| Crystal | Space group | Case | Functional | Remark | Result |
|---|---|---|---|---|---|
| ZrMo2/InAlAs2(001) interface | - | - | ML-r2SCAN with HSE06 band edges | this method failed a lab check | p-type barrier height 0.95 eV |
| Ca2YAlTe5 | Cmc21 | at T = 300 K | ML-r2SCAN+rVV10 | - | upper cut-off frequency enclosing 50% of the integrated spectral thermal conductivity κ(ω) 36.2 cm-1 |
| Ca3Al2P14N2 | P1 | - | ML-DFT-r2SCAN | - | maximum k_t² 2.50 % |
| NiPtZn6 | Pmm2 | - | ML-DFT-r2SCAN | - | total density of states (TDOS) at E_F 0.303 per eV per atom |